Predictions of a model fitted to DFT for materials that may not exist:

At the ML-r²SCAN level, SnIr3La6 (I4/mcm, No. 140) shows a permittivity at 633 nm (ε2) of 17.5.
According to ML-r²SCAN, La2AcGeN (P6_3/mmc, No. 194) has a permittivity at 633 nm (ε2) of 12.0.
According to ML-r²SCAN, Pd5Ni4VSc12Mg2 (Cmm2, No. 35) has a permittivity at 633 nm (ε2) of 13.4.
According to ML-r²SCAN, Au24Pd6Ag13In4 (P3m1, No. 156) has a permittivity at 633 nm (ε2) of 9.4.
According to ML-r²SCAN, Co23Al13Sc3Zr (R-3, No. 148) has a permittivity at 633 nm (ε2) of 20.6.
At the ML-r²SCAN level, Y2Cu3Al4Si (P-4m2) shows a permittivity at 633 nm (ε2) of 19.2.
At the ML-r²SCAN level, Sc4AlNi5 (C2/m) shows a permittivity at 633 nm (ε2) of 13.8.
At the ML-r²SCAN level, Ti4ZnSbIr2 (R-3, No. 148) shows a permittivity at 633 nm (ε2) of 24.3.
According to ML-r²SCAN, Ca2PdRu3B4 (P-4m2) has a permittivity at 633 nm (ε2) of 12.6.
At the ML-r²SCAN level, Sn6Ta6Hf (P-3, No. 147) shows a permittivity at 633 nm (ε2) of 20.8.
According to ML-r2SCAN+rVV10, Ba2MgAu3Sb4 (P-4m2) has a permittivity at 633 nm (ε2) of 14.1.
According to ML-r²SCAN, W3ScN4 (C222_1, No. 20) has a permittivity at 633 nm (ε2) of 16.5.
At the ML-r²SCAN level, Ir3NS (P21/m) shows a permittivity at 633 nm (ε2) of 22.6.
According to ML-r²SCAN, Co6Mn5Ti3MgHf4 (I4/mmm, No. 139) has a permittivity at 633 nm (ε2) of 24.8.
According to ML-r²SCAN, Sn2GaSr2 (C2/m, No. 12) has a permittivity at 633 nm (ε2) of 19.4.
At the ML-r²SCAN level, InIr2Sc2 (P4/mbm, No. 127) shows a permittivity at 633 nm (ε2) of 19.5.
According to ML-r²SCAN, LaCu4In6 (I-42m) has a permittivity at 633 nm (ε2) of 31.4.
According to ML-r²SCAN, Mg2Pd13 (P-1) has a permittivity at 633 nm (ε2) of 19.1.
According to ML-r²SCAN, LaAg2Zn (C2/c) has a permittivity at 633 nm (ε2) of 14.9.
According to ML-r²SCAN, Ca5PtZr (P4/mmm, No. 123) has a permittivity at 633 nm (ε2) of 12.0.
At the ML-r²SCAN level, Sc6Ge5 (Ibam, No. 72) shows a permittivity at 633 nm (ε2) of 19.5.
At the ML-r2SCAN+rVV10 level, Pb2SbO2Te2 (C2/m, No. 12) shows a permittivity at 633 nm (ε2) of 10.0.
According to ML-r²SCAN, GaMnPdZn (F-43m, No. 216) has a permittivity at 633 nm (ε2) of 8.0.
At the ML-r2SCAN+rVV10 level, TiTaMgTe6 (I-4m2, No. 119) shows a permittivity at 633 nm (ε2) of 11.3.
At the ML-r2SCAN+rVV10 level, CaPdTi (Pmn21) shows a permittivity at 633 nm (ε2) of 15.8.
At the ML-r²SCAN level, In3Ir2Zr3 (P-62m, No. 189) shows a permittivity at 633 nm (ε2) of 23.9.
According to ML-r²SCAN, Pd4HgCuZr2Mg8 (P-1, No. 2) has a permittivity at 633 nm (ε2) of 17.8.
At the ML-r²SCAN level, AuRh2Nb3 (P4/mmm, No. 123) shows a permittivity at 633 nm (ε2) of 29.5.
According to ML-r²SCAN, Sr2Pt3AgGe4 (P-4m2) has a permittivity at 633 nm (ε2) of 12.6.
At the ML-r²SCAN level, CaFeHf (Imma, No. 74) shows a permittivity at 633 nm (ε2) of 17.0.
According to ML-r²SCAN, Ir3Co2 (P6_3/mmc, No. 194) has a permittivity at 633 nm (ε2) of 37.4.
According to ML-r²SCAN, GaNb4Ge (I422, No. 97) has a permittivity at 633 nm (ε2) of 24.0.